an ML model of a calculation of effective masses (r2SCAN on HSE06's structure, without spin-orbit coupling) predicts that TiGe₂O₆ (space group I4mm) has a mean hole mass of 1.7 mₑ. ML-r2SCAN+rVV10 with HSE06 band edges gives the CaZrO₃(001) (Pnma)/Rb₂ZnCl₄(001) (Pnma) interface a valence offset (film less substrate) of 1.3 eV. ML-r2SCAN with HSE06 band edges gives a C_{O} center in NASICON-type RbSn₂(PO₄)₃ (remark: further charges may be stable) a transition level above valence band (0/-1) of 3.7 eV. ML-r2SCAN+rVV10 gives AlN(101̄0) (P6₃mc)/Sr₂PdO₃(001) (Immm) (remark: this method failed a lab check) a work of separation of 1.5 J/m². ML-r2SCAN+rVV10 predicts that titanium-tellurium-selenium glass (19 at.% Ti, 16 at.% Te and 65 at.% Se) (remark: a learned potential made the glass) has a density of 4.6 g/cm³. ML-r2SCAN+rVV10 with HSE06 band edges gives a Mo(110) coating on Li₂O(110) an electron barrier of 2.9 eV. ML-DFT-r2SCAN gives KIO3 (space group R3c) a formation energy of -1.0 eV per atom. ML-r2SCAN+rVV10 with HSE06 band edges gives the Cr₂AlC(0001) (P6₃/mmc)/Bi₁₂GeO₂₀(100) (I23) interface (remark: this method failed a lab check) an electron barrier of 1.0 eV. ML-r2SCAN+rVV10 gives Cs₂AgAmBr₆ (space group Fm3̄m) a formation energy of -1.7 eV per atom. ML-rev-vdW-DF2 gives Ca₃MgIn₁₂ (space group P4/mmm) an estimated band gap of 0.0 eV. ML-r2SCAN+rVV10 predicts that Sr₃AsP (space group P2₁/c) has an electron effective mass of 0.27 electron masses. ML-r2SCAN+rVV10 gives TiAl(101) (P4/mmm)/NiBr₂(0001) (R3̄m) (remark: this method failed a lab check) a work of separation of 0.6 J/m².